# Properties predicted by machine learning for known or invented materials (not calculations)

We ran ML-r²SCAN+rVV10 with HSE06 band edges on an iron-on-magnesium substitution ($\mathrm{Fe_{Mg}}$) in tetragonal AgMg$_{2}$InSe$_{4}$ (I$\bar{4}$2m, No. 121) (remark: further charges may be stable) and found that its transition level above valence band (+1/0) is 0.7 eV.
We ran ML-HSE06 on a learned potential's paths on selenium vacancy migration in orthorhombic ZnSe (zinc selenide) (Pnma, No. 62) (ion charge: -2, path: the easiest) and found that its migration barrier is 1.2 eV.
We ran ML-r²SCAN+rVV10 on amorphous (In$_{2}$O$_{3}$)$_{0.59}$(Al$_{2}$O$_{3}$)$_{0.41}$ (remark: a learned potential made the glass) and found that its Young's modulus is 119 GPa.
We ran ML-r²SCAN+U on the (103) surface of Sr3Ga2TiO8 (P4/mmm) and found that its ionization energy is 5.7 eV.
When a (013)-oriented orthorhombic AgInHfS$_{4}$ surface (Imma, No. 74) is calculated with ML-r²SCAN+rVV10, the surface energy is 0.7 J/m².
We ran ML-DFT-r2SCAN on orthorhombic Li$_{2}$ZnTiO$_{4}$ (Pmn2$_{1}$, No. 31) and found that its predicted band gap is 4.7 eV.
We ran ML-DFT-r2SCAN on triclinic KSr$_{2}$Ac$_{2}$TlRu$_{2}$O$_{12}$ (P1, No. 1) and found that its predicted band gap is 1.0 eV.
We ran ML-r²SCAN+U and HSE06 on monoclinic Na$_{15}$U$_{7}$Fe$_{2}$As$_{7}$O$_{38}$ (C2/c, No. 15) and found that its static dielectric constant is 12.
We ran ML-DFT-r2SCAN on amorphous Si83Al12Cu5 (remark: a learned potential made the glass; the modulus is about 15% above a fully relaxed glass's) and found that its Young's modulus is 102 GPa.
We ran ML-r²SCAN with HSE06 band edges on an aluminum-on-tin substitution ($\mathrm{Al_{Sn}}$) in stannite-type Cu$_{2}$HgSnS$_{4}$ (remark: further charges may be stable) and found that its transition level above valence band (0/-1) is 0.0 eV.
We ran ML-r²SCAN+rVV10 with HSE06 band edges on a P6$_{3}$/mmc Zr (10$\bar{1}$0)/F$\bar{4}$3m NbFeSb (110) stack (remark: this method failed a lab check) and found that its electron barrier is 0.5 eV.
When the MoSi$_{2}$/AlAs (001) interface is calculated with ML-DFT-r2SCAN, the interface energy is 2.1 J/m².
When Immm RbO (011) covered by P6$_{3}$mc GaN (10$\bar{1}$0) is calculated with ML-r²SCAN+rVV10 with HSE06 band edges, the valence offset (film less substrate) is -1.8 eV.
We ran ML-DFT-r2SCAN on rhenium in titanium at 550 K and found that its free energy of segregation to grain boundaries is -0.4 eV.
We ran ML-r²SCAN+rVV10 on triclinic C$_{14}$H$_{13}$N$_{3}$O$_{8}$ (P$\bar{1}$, No. 2) and found that its hole mass is 12 m_e.
We ran ML-r²SCAN+rVV10 with HSE06 band edges on the PbWO$_{4}$ (101)–CuAu (101) interface and found that its electron barrier is 2.2 eV.
We ran ML-r²SCAN+rVV10 on Mn10H8CaClN3S (P-1) and found that its predicted band gap is 1.0 eV.
We ran ML-DFT-r2SCAN on monoclinic Na$_{2}$Sr$_{2}$B$_{10}$O$_{17}$(OH)$_{2}$ (C2, No. 5) (remark: without LO-TO splitting) and found that its highest zone-center phonon is 3230 cm⁻¹.
When amorphous (HfO$_{2}$)$_{0.86}$(SrO)$_{0.14}$ is calculated with ML-DFT-r2SCAN (remark: a learned potential made the glass), the static dielectric constant is 18.
We ran ML-r²SCAN+rVV10 on orthorhombic GaZrF$_{7}$ (Cmme, No. 67) (remark: without LO-TO splitting) and found that its highest zone-center phonon is 698 cm⁻¹.
We ran ML-DFT-r2SCAN on a (102)-oriented tetragonal Ni$_{8}$Au surface (I4/mmm, No. 139) and found that its adsorption energy of Cl by r2SCAN is -1.5 eV.
We ran ML-r²SCAN+rVV10 on CuAu(101) on YAlO3(100) (orthorhombic perovskite structure) (remark: this method failed a lab check) and found that its work of separation is 1.1 J/m².
When Pnnm OsP$_{2}$ (010) covered by P3$_{1}$21 AlAsO$_{4}$ (0001), lattice match 2 is calculated with ML-r²SCAN+rVV10 with HSE06 band edges, the valence offset (film less substrate) is -3.3 eV.
When amorphous (ZrO$_{2}$)$_{0.555}$(La$_{2}$O$_{3}$)$_{0.156}$(BaO)$_{0.197}$(SiO$_{2}$)$_{0.092}$ is calculated with ML-r²SCAN+rVV10 (remark: a learned potential made the glass), the Young's modulus is 86 GPa.
We ran ML-DFT-r2SCAN on a neutral C vacancy in UTiC2 (R-3m) (C-rich) and found that its formation energy is 1.5 eV.
When triclinic Ca$_{2}$Mn$_{15}$Fe$_{8}$O$_{30}$ (P1, No. 1) is calculated with ML-DFT-r2SCAN, the bulk modulus is 151 GPa.
We ran ML-r²SCAN+D3 on amorphous Ge$_{7}$As$_{27}$Te$_{27}$S$_{39}$ (at.%) (remark: a learned potential made the glass) and found that its predicted gap without tail states is 1.5 eV.
When P6$_{3}$mc ZnO (10$\bar{1}$0) covered by P4/nmm PrOBr (001) is calculated with ML-r²SCAN+rVV10 with HSE06 band edges (remark: 4f levels left out), the valence offset (film less substrate) is -1.1 eV.
We ran ML-DFT-r2SCAN on orthorhombic MnP$_{4}$Ru$_{7}$ (Pmmn, No. 59) and found that its mean linear thermal expansion at 300 K is 8 ppm/K.
We ran ML-r²SCAN with HSE06's shift on amorphous As$_{30}$Te$_{46}$Se$_{24}$ (at.%) (remark: a learned potential made the glass; this method failed a lab check) and found that its predicted Tauc gap is 0.9 eV.
When trigonal Co$_{21}$B$_{6}$Sb$_{2}$ (P3, No. 143) is calculated with ML-DFT-r2SCAN, the shear modulus is 83 GPa.
We ran ML-DFT-r2SCAN on a (11$\bar{2}$1)-oriented hexagonal Ti$_{4}$GaGe surface (P$\bar{6}$, No. 174) and found that its adsorption energy of H by r2SCAN is -1.4 eV.